Compound  Space group  Method  Result
La3LuO6  R-3  ML-r²SCAN  mean electron mass 0.59 m_e
(20-3) AgNbNi surface  C2/m  ML-r²SCAN  surface energy 1.68 J/m2
InNb8Sb  P4/mmm  ML-r²SCAN  shear modulus 45.0 GPa
CdCl8K6  Fm-3m  ML-r2SCAN+rVV10  energy of formation -2.11 eV/atom